These calculated values have been blurred a little, so none is exact

Crystal, Symmetry, Case, Theory, Remark, Result
ferroelectric orthorhombic HfO2, -, Sr in place of one Hf atom paired with Sr on the Hf site, approximate HSE06, -, E_B (neutral) -0.01 eV
sapphire (Al2O3), -, nearest-neighbour configuration of C substituting for Al and Si occupying one Al site, approximate HSE06, C_Al–Si_Al(-2) has rearranged away from the named sites; the host may rearrange around C_Al–Si_Al(-2), energy of the -1/-2 transition above the valence band top 5.69 eV
diamond cubic Si, Fd-3m, Sb_Si-C_i complex, approximate HSE06, -, ε(0/-1) above the valence band maximum 0.76 eV
4H-SiC, P63mc, As on Si's site next to N on C's site, approximate HSE06, -, defect-pair binding energy for As_Si(+1) + N_C(+1) + 2 e⁻ → As_Si–N_C(0) 1.51 eV